Estimates from a network trained on simulations for real and hypothetical materials (not calculations).

With ML-r2SCAN meta-GGA, we obtain for a (001)-oriented surface of triclinic NaLa(SO$_4$)$_2$ (sodium lanthanum double sulfate) (P$\bar{1}$) a valence band maximum below the vacuum level of 7.89 eV. Calculations on amorphous 76La$_2$O$_3$·24Y$_2$O$_3$ with ML-r²SCAN+rVV10 (remark: a learned potential made the glass) yield an E-modulus of 81 GPa. With ML-HSE06 hybrid DFT, we obtain for orthorhombic H$_{30}$C$_{17}$N$_2$O$_{17}$ (Immm) a predicted band gap E$_g$ of 4.42 eV. With ML-r²SCAN and r²SCAN+rVV10, we obtain for CuAlBr4 (P-42c) a high-frequency dielectric constant ε$_∞$ of 3.48.